Values estimated by a neural network for real and hypothetical materials (not simulated directly).

[ML-DFT-r2SCAN] CaSrSi (space group P21/m): estimated gap slope with log volume = 1.5 eV
[ML-r²SCAN+rVV10] As4Si2Sn (space group P-42m): estimated gap slope with log volume = 3.2 eV
[ML-r²SCAN+U] CaLaMnO6Sn (space group P1): estimated gap slope with log volume = 3.8 eV
[ML-DFT-r2SCAN] GaO5Zn4 (space group P3m1): estimated gap slope with log volume = -1.0 eV
[ML-r²SCAN+U] B2BeGa4O10 (space group P21/c): estimated gap slope with log volume = -8.5 eV
[ML-r²SCAN+rVV10] Cd2Te5 (space group C2/m): estimated gap slope with log volume = 2.4 eV
[ML-r²SCAN+rVV10] C10H9CuS3O6PMn (space group P-1): estimated gap slope with log volume = 0.4 eV
[ML-DFT-r2SCAN] HfLaNbO6 (space group P-31c): estimated gap slope with log volume = -1.4 eV